Estimates, from a fitted model

Columns: ML-estimated band gap [eV]; ML-estimated mean atomic volume [Å³]; ML-estimated formation enthalpy [eV/atom]; ML-estimated incompressibility [GPa]; ML-estimated total thermal conductivity [W/(m K)]
AgAs₅Cd₆Na₂, 0.60, 23.8, -0.28, 45.6, 1.03
Ba₂Cu₃LiS₅, 0.56, 20.4, -1.2, 56, 0.79
Cr₀.₉₇Yb₀.₀₃SBr, 1.46, 22.3, -1.0, 18.0, 4.23
Fe₂Mo₂.₉₆Ta₀.₀₄O₈, 1.03, 11.11, -1.9, 143, 4.68
Se₂TlY, 1.54, 28.5, -1.5, 42.0, 1.19
Ag₇AsGe₃HgS₁₂, 1.77, 22.0, -0.29, 47.5, 0.275
BaZrSe₁.₇₇S₁.₂₃, 1.47, 26.6, -2.0, 63, 1.09
monoclinic Mg₃Se₄Tl₂ (C2/c), 2.26, 26.3, -1.1, 31.6, 0.97
EuGeO₄Rb₂, 2.57, 18.72, -2.4, 51, 1.90
tetragonal AgAl₀.₃Ga₀.₇S₁.₈₈Se₀.₁₂ (I-42d), 2.82, 21.3, -0.71, 66, 0.61
orthorhombic GdHO₂ (Pnma), 5.70, 11.37, -2.8, 101, 2.78
Ba₂Mg₂OSb₂, 0.91, 27.1, -1.5, 45.0, 1.32
Ba₂O₇Sb₂, 3.83, 14.68, -2.4, 131, 2.98
Re₀.₂Sb₀.₈B₂, 1.19, 12.54, 0.03, 140, 26.2
orthorhombic Cs₀.₉₆K₀.₀₄NaZr₂O₅ (Pna2₁), 4.83, 16.07, -3.1, 77, 1.62
Rb5Se3SbI2, 2.37, 40.9, -1.2, 12.7, 0.456
FeNaSbTe₃, 0.54, 29.1, -0.37, 25.2, 0.74
Br₆Cl₄PtRb₄Zr, 2.09, 31.8, -1.7, 14.1, 0.446
trigonal CsO₈S₂Sc (P-3m1), 5.96, 15.89, -2.3, 27.9, 2.49
In₀.₀₁Ga₀.₉₉P, 2.26, 20.4, -0.52, 86, 52
InNaSe₄Zn₂, 2.35, 25.8, -0.9, 42.0, 2.13
Br₂O₂Pb₂S, 2.75, 23.2, -1.1, 26.0, 0.67
Y₂Hf₀.₈Zr₀.₂S₅, 1.59, 20.1, -2.2, 87, 1.39
Ge₂S₂.₈₂Se₀.₁₈, 2.45, 23.9, -0.40, 20.2, 1.65
BO₃Tl, 2.82, 11.39, -1.7, 128, 7.3
B₄F₅KO₉Sr₅, 6.45, 13.82, -3.3, 66, 1.51
LiCl₀.₇₅I₀.₂₅, 7.20, 20.4, -1.9, 27.7, 1.35
Al₀.₉Fe₀.₁OI, 3.25, 23.6, -2.1, 30.2, 2.75
Sn₀.₁₃Ge₀.₈₇Se, 1.05, 24.0, -0.30, 33.6, 0.79
trigonal CeGeNa₂S₄ (P3₂21), 2.42, 23.3, -1.5, 40.5, 1.30
monoclinic Cs₂Fe₂O₅Rb₄ (C2/m), 2.17, 23.2, -1.5, 33.4, 0.91
Ga3.8Bi2Sb0.2O9, 2.83, 12.91, -1.8, 98, 3.19